Calculated results with some random noise added

approximate DFT-HSE06 gives the Be-Al pair (Be(Si)–Al(Si)) in 4H-SiC an ε(-/2-) − E_v of 0.81 eV.
approximate DFT-HSE06 gives Al vacancy in wurtzite AlN (P63mc) (remark: v_Al can rearrange into a lower defect) an ε(+/0) − E_v of 1.19 eV.